{"formula": "Cmcm Al2TiO5(010) on I4/mcm Fe2B(001)", "xc": "ML-r²SCAN+rVV10", "remark": "this method failed a lab check", "interfacial work of separation [J/m^2]": 1.9}
{"formula": "bcc V(100)/hexagonal Hf2S(10-10) junction", "xc": "ML-r²SCAN+rVV10", "remark": "this method failed a lab check", "interfacial work of separation [J/m^2]": 3.3}
{"formula": "trigonal ZrSe2(0001)/cubic SnF3(100) junction", "xc": "ML-r²SCAN+rVV10", "remark": "this method failed a lab check", "interfacial work of separation [J/m^2]": 0.2}
{"formula": "body-centered tetragonal In(101)/monoclinic Pt3Si(110) junction", "xc": "ML-r²SCAN+rVV10", "remark": "this method failed a lab check", "interfacial work of separation [J/m^2]": 2.5}